Values estimated by a neural network:

Compound	Space group	Method	Formation energy from the elements [eV atom⁻¹]
tetragonal Ag₂CdSiTe₄	I-42m, no. 121	ML-r2SCANh	-0.25